Surrogate-model predictions

Crystal & Space group & System & Method & Remark & Result \\
\hline
monoclinic ZrO2 & P21/c & Nb on Zr's site next to Ta on Zr's site & surrogate HSE & shallow levels aren't counted & trap level E$_{t}$ − E$_{v}$ (0/+1) 4.23 eV \\
wurtzite AlN & P63mc & Ag on Al's site next to a vacancy of Al & ML-predicted HSE & shallow levels aren't counted & trap level E$_{t}$ − E$_{v}$ (-4/-3) 3.19 eV \\
hexagonal germanium oxide & - & complex formed by tungsten at the germanium position and cadmium at the germanium position & ML-estimated HSE & - & pair binding energy (Fermi level at the host's own trapped hole's level, positive means attraction) 0.1 eV \\
zircon-type hafnium(IV) silicate & - & complex formed by an oxygen vacancy defect and carbon at the oxygen position & ML-predicted HSE & - & pair binding energy ($\mathrm{C_{O}}^{0}$ + $\mathrm{Vac_{O}}^{0}$ → ($\mathrm{C_{O}}$-$\mathrm{Vac_{O}}$)$^{0}$, positive means attraction) 2.04 eV \\
ordered Hf$_{0.5}$Zr$_{0.5}$O$_{2}$ & Pc & complex formed by yttrium at the zirconium position and scandium at the hafnium position, compositionally ordered alloy & surrogate HSE & - & pair binding energy (E$_{F}$ at the CBM, positive means attraction) -0.14 eV \\
monoclinic hafnium dioxide & P2$_{1}$/c & complex formed by an interstitial beryllium atom and zirconium at the hafnium position & ML-HSE & shallow levels aren't counted & trap level E$_{t}$ − E$_{v}$ (-2/-1) 5.48 eV \\
gallium monophosphide (GaP) & - & complex formed by an interstitial sodium atom and tantalum at the gallium position & ML-estimated HSE & shallow levels aren't counted & trap depth E$_{c}$ − E$_{t}$ (+2/+3) 1.83 eV \\
theta-aluminium oxide & C2/m & complex formed by selenium at the oxygen position and gallium at the aluminum position & ML-estimated HSE & - & pair binding energy ($\mathrm{Ga_{Al}}^{0}$ + $\mathrm{Se_{O}}^{+1}$ → ($\mathrm{Ga_{Al}}$-$\mathrm{Se_{O}}$)$^{+1}$, positive means attraction) 0.15 eV \\